# Output of a DFT surrogate

[ML-r²SCAN with HSE06 band edges] lutetium iron garnet (Fe₅Lu₃O₁₂), Si replacing Fe (remark: further charges may be stable): (+/0) CTL above the VBM = 3.27 eV
[ML-r²SCAN+rVV10] monolayer MoSSe (Se side down) on Nb(110): unrelaxed separation energy per unit area = 1.68 J/m^2
[ML-r2SCAN] intermetallic AuRh₂Bi [I4/mmm]: shear modulus μ = 40.7 GPa
[ML-r²SCAN+rVV10 with HSE06 band edges] BiGaTe [Cm], Sb on Te's site, in the growth that favours it most (remark: further charges may be stable): defect formation energy E^f for a mid-gap Fermi level = 0.40 eV
[ML-r2SCAN] CoMgIO₆ [P312]: valence-band hole effective mass = 7.0 m0
[ML-DD-RSH-CAM] Li₃BO₃ [P2₁/c], Fe replacing Li (remark: further charges may be stable): (0/-) CTL above the VBM = 8.89 eV
[ML-r²SCAN+rVV10 with HSE06 band edges] hexagonal NbB₂(101̄1) contact to zinc-blende AlSb(100) (remark: this method failed a lab check): Schottky barrier Φn = 1.10 eV
[ML-r2SCAN] HfSAl [Cmmm], (110) surface: surface energy σ = 1.05 J/m^2
[ML-r²SCAN with HSE06 band edges] Cs3ZnH5 [I4/mcm], Ba on Cs's site (remark: further charges may be stable): (+/0) CTL above the VBM = 3.34 eV
[ML-HSE06] Fe₉Cd₆As₂S₆O₁₂ [Pbam]: clamped-ion dielectric permittivity ε(∞) = 5.78
[ML-r²SCAN+rVV10] amorphous Ag84Ga16 oxide (remark: a learned potential made the glass): gravimetric density = 7.25 g/cm3
[an ML model of a dielectric-dependent hybrid with spin–orbit coupling] Na₀.₅K₀.₅TaO₃/Ba₀.₅Sr₀.₅Sn₀.₇₅Ge₀.₂₅O₃ interface, strained to KNbO₃ (001) (remark: this method failed a lab check): conduction band offset of Ba₀.₅Sr₀.₅Sn₀.₇₅Ge₀.₂₅O₃ with respect to K₀.₅Na₀.₅TaO₃ = -0.59 eV
[ML-r2SCAN] PdGe–AlGaAs₂(110) interface: energy per unit interface area = 0.83 J/m^2
[ML-r2SCAN] intermetallic IrPt [P4/mmm], (001) facet: work function = 5.38 eV
[ML-r2SCAN] nickel zinc boride Ni₃Zn₂B [P4₁32], boron–nickel anti-site defect pair, charge: 0: formation energy of a close antisite pair = 2.34 eV
[ML-r2SCAN] francium thallium fluoride Fr₂Tl₃F₅ [P4̄]: electron effective mass = 0.77 m0